Properties predicted by machine learning (not calculations).

With ML-r2SCAN, we obtain for Mn4SnRu3 (P63/mmc) a bulk over shear modulus of 2.15. With ML-r2SCAN, we obtain for CrAg₄Sb₃S₈ (R3m, rhombohedral) a transverse sound speed of 1.78 km/s.